{"formula": "InPdGe", "sg": "F-43m, no. 216", "xc": "ML-r²SCAN", "imaginary part of the interband dielectric function at 1.25 eV": 15.8}
{"formula": "Au7Cu6Ga6Al3", "sg": "R-3m, no. 166", "xc": "ML-r²SCAN", "imaginary part of the interband dielectric function at 1.25 eV": 33.5}
{"formula": "PbHfScC", "sg": "P63mc, no. 186", "xc": "ML-r²SCAN", "imaginary part of the interband dielectric function at 1.25 eV": 23.1}
{"formula": "Cu2Ca", "sg": "Imma, no. 74", "xc": "ML-r²SCAN", "imaginary part of the interband dielectric function at 1.25 eV": 19.5}